1. amorphous Sb44Ge24S32: ML-r2SCAN+rVV10 (remark: a learned potential made the glass) formation energy per atom -0.03 eV/atom
2. a-La–Ba–O (31.9 at.% La, 10.1 at.% Ba and 58 at.% O): ML-r2SCAN+rVV10 (remark: a learned potential made the glass) formation energy per atom -3.46 eV/atom
3. CoZrC amorphous alloy (atomic ratio Co:Zr:C = 85:10:5): ML-r2SCAN (remark: a learned potential made the glass) formation energy per atom 0.07 eV/atom
4. amorphous Ge46Si7Te39Se8: ML-r2SCAN+rVV10 (remark: a learned potential made the glass) formation energy per atom 0.04 eV/atom
5. TaTiB amorphous alloy (atomic ratio Ta:Ti:B = 55:24:21): ML-r2SCAN (remark: a learned potential made the glass) formation energy per atom -0.09 eV/atom
6. MoAlHf amorphous alloy (atomic ratio Mo:Al:Hf = 56:25:19): ML-r2SCAN (remark: a learned potential made the glass) formation energy per atom 0.02 eV/atom
7. a-Al–Ge–O (24.7 at.% Al, 12.7 at.% Ge and 62.5 at.% O): ML-r2SCAN+rVV10 (remark: a learned potential made the glass) formation energy per atom -2.65 eV/atom
8. a-Al–Hf–Zr–O–N (21.1 at.% Al, 11.6 at.% Hf, 8.7 at.% Zr, 31 at.% O and 27.5 at.% N): ML-r2SCAN+rVV10 (remark: a learned potential made the glass) formation energy per atom -2.49 eV/atom
9. a-Si–B–Al–Na–O (19.7 at.% Si, 8.3 at.% B, 5.3 at.% Al, 4.5 at.% Na and 62.1 at.% O): ML-r2SCAN+rVV10 (remark: a learned potential made the glass) formation energy per atom -2.86 eV/atom
10. a-La–Hf–Zn–O (29.4 at.% La, 7 at.% Hf, 2.7 at.% Zn and 60.9 at.% O): ML-r2SCAN+rVV10 (remark: a learned potential made the glass) formation energy per atom -3.60 eV/atom
11. a-Y–Si–O (21 at.% Y, 15.8 at.% Si and 63.2 at.% O): ML-r2SCAN+rVV10 (remark: a learned potential made the glass) formation energy per atom -3.51 eV/atom
12. amorphous Al47Zr33C11Hf9 oxynitride with 45% N: ML-r2SCAN+rVV10 (remark: a learned potential made the glass) formation energy per atom -2.42 eV/atom
13. amorphous Zr60Ta30Lu10 oxide: ML-r2SCAN+rVV10 (remark: a learned potential made the glass) formation energy per atom -3.48 eV/atom
14. a-Nb–In–Ga–Hf–O (21.2 at.% Nb, 5.3 at.% In, 2.8 at.% Ga, 1.9 at.% Hf and 68.8 at.% O): ML-r2SCAN+rVV10 (remark: a learned potential made the glass) formation energy per atom -2.71 eV/atom
15. a-Ga–In–W–O (20.3 at.% Ga, 15.4 at.% In, 2.7 at.% W and 61.6 at.% O): ML-r2SCAN+rVV10 (remark: a learned potential made the glass) formation energy per atom -1.95 eV/atom
16. a-Y–Nb–O–N (36.3 at.% Y, 4.5 at.% Nb, 46.2 at.% O and 13 at.% N): ML-r2SCAN+rVV10 (remark: a learned potential made the glass) formation energy per atom -3.25 eV/atom
17. a-Si–B–Mg–O–N (18.6 at.% Si, 14.5 at.% B, 7.3 at.% Mg, 46.5 at.% O and 13.1 at.% N): ML-r2SCAN+rVV10 (remark: a learned potential made the glass) formation energy per atom -2.37 eV/atom
18. a-Si–Ti–Hf–O (15 at.% Si, 13.3 at.% Ti, 5 at.% Hf and 66.7 at.% O): ML-r2SCAN+rVV10 (remark: a learned potential made the glass) formation energy per atom -3.18 eV/atom
19. a-Hf–Ba–O (20.3 at.% Hf, 19.5 at.% Ba and 60.2 at.% O): ML-r2SCAN+rVV10 (remark: a learned potential made the glass) formation energy per atom -3.49 eV/atom
20. a-Si–La–Sr–O (22.2 at.% Si, 9.8 at.% La, 4.4 at.% Sr and 63.6 at.% O): ML-r2SCAN+rVV10 (remark: a learned potential made the glass) formation energy per atom -3.28 eV/atom
21. FeNbSiB amorphous alloy (atomic ratio Fe:Nb:Si:B = 49:16:16:19): ML-r2SCAN (remark: a learned potential made the glass) formation energy per atom -0.11 eV/atom
22. a-GeSbTe (atomic ratio Ge:Sb:Te = 5:45:50): ML-r2SCAN+rVV10 (remark: a learned potential made the glass) formation energy per atom 0.04 eV/atom
23. a-GeAsTeSe (atomic ratio Ge:As:Te:Se = 45:22:18:15): ML-r2SCAN+rVV10 (remark: a learned potential made the glass) formation energy per atom 0.04 eV/atom
24. a-GaTeSe (atomic ratio Ga:Te:Se = 11:18:71): ML-r2SCAN+rVV10 (remark: a learned potential made the glass) formation energy per atom -0.08 eV/atom